Rough figures, taken from calculations and perturbed at random.

Modelling a complex of a substitutional Sn impurity and a single vacancy in diamond-cubic germanium (#227) with approximate r2SCAN, one finds that the pairing energy for Sn_{Ge}^× + V_{Ge}′′ → (Sn_{Ge}-V_{Ge})′′ (energy released on pairing) is 1.03 eV.
Next is a complex of a Hf dopant on a Ga site and an O vacancy in monoclinic gallium sesquioxide, where approximate HSE06 puts the pairing energy for Hf_{Ga}^• + V_{O}^× → (Hf_{Ga}-V_{O})^• (energy released on pairing) at about -0.74 eV.
Note on a complex of a Ca dopant on a Zr site and a Cl dopant on an O site in monoclinic zirconium(IV) oxide (remark: the host may rearrange around Ca_Zr–Cl_O(+2); a lower state of Ca_Zr–Cl_O(+2) may be missing; the host may rearrange around Ca_Zr(0)): pairing energy for Ca_{Zr}^× + Cl_{O}^•• → (Ca_{Zr}-Cl_{O})^•• (energy released on pairing) with approximate HSE06 is 1.36 eV.
System: Y on Hf's site next to interstitial F in monoclinic HfO2 (P21/c) (remark: Y_Hf–F_i can rearrange into a lower defect; F_i can rearrange into a lower defect); functional: approximate PBE0; pairing energy for Y_{Hf}′ + F_{i}′ → (Y_{Hf}-F_{i})′′ (energy released on pairing): about 0.39 eV.
System: interstitial H next to interstitial H in rutile TiO2 (P42/mnm) (remark: sensitive to the host's soft mode); functional: approximate HSE06; pairing energy for Fermi level at the host's own trapped electron's level (energy released on pairing): about 0.0 eV.
